Estimates for ideal, clean interfaces

formula	method	remark	work of separation [J/m²]
Heusler Co2MnGe(111)/cubic FeCo(110)	ML-estimated r2SCAN+rVV10	-	4.6
cubic TiN(100)/hcp Lu(10-11)	ML-estimated r2SCAN+rVV10	-	2.7
X1-La2SiO5(100)/HfO2(010) [Pbca]	ML-estimated r2SCAN+rVV10	-	1.8
fcc Ag(100)/orthorhombic Sc2Te3(001)	ML-estimated r2SCAN+rVV10	this method failed a lab check: work of separation	0.9
tetragonal CoSn2(100)/cubic HfC(100)	ML-estimated r2SCAN+rVV10	-	1.5
Ti-terminated Ti3SiC2(0001)–Zr(0001) interface	ML-estimated r2SCAN+rVV10	this method has passed no lab check, and failed one on pairs that react	3.9
F-43m InP(100) on P4/nmm CaHI(001)	ML-estimated r2SCAN+rVV10	-	0.3
bcc K(110)/c-BN(100)	ML-estimated r2SCAN+rVV10	this method failed a lab check: work of separation	1.9